{"compound": "ZrSiTe–ML PdS₂ interface", "method": "ML-r2SCAN+rVV10", "unrelaxed work of separation W_sep [J/m^2]": 0.27}
{"compound": "Pd(100)–ML ZrS₂ interface", "method": "ML-r2SCAN+rVV10", "unrelaxed work of separation W_sep [J/m^2]": 1.79}
{"compound": "monolayer GaSe on Pd(111)", "method": "ML-r2SCAN+rVV10", "unrelaxed work of separation W_sep [J/m^2]": 1.13}
{"compound": "1T-TaS₂–ML PtS₂ interface", "method": "ML-r2SCAN+rVV10", "unrelaxed work of separation W_sep [J/m^2]": 0.28}
{"compound": "monolayer PdS2 on Y(10-10)", "method": "ML-r2SCAN+rVV10", "unrelaxed work of separation W_sep [J/m^2]": 6.54}
{"compound": "monolayer WSSe (Se side down) on VN(100)", "method": "ML-r2SCAN+rVV10", "unrelaxed work of separation W_sep [J/m^2]": 0.51}
{"compound": "Tl(10-10)–ML WSSe (Se side down) interface", "method": "ML-r2SCAN+rVV10", "unrelaxed work of separation W_sep [J/m^2]": 0.37}
{"compound": "TiN(110)–ML phosphorene interface", "method": "ML-r2SCAN+rVV10", "unrelaxed work of separation W_sep [J/m^2]": 2.02}
{"compound": "NbC(100)–ML PbI₂ interface", "method": "ML-r2SCAN+rVV10", "unrelaxed work of separation W_sep [J/m^2]": 0.35}
{"compound": "AuIn₂(111)–ML Bi₂Te₃ interface", "method": "ML-r2SCAN+rVV10", "unrelaxed work of separation W_sep [J/m^2]": 0.49}
{"compound": "Co(10-10)–ML ZrS₂ interface", "method": "ML-r2SCAN+rVV10", "unrelaxed work of separation W_sep [J/m^2]": 1.79}
{"compound": "Cu(100)–ML ZrSe₂ interface", "method": "ML-r2SCAN+rVV10", "unrelaxed work of separation W_sep [J/m^2]": 1.08}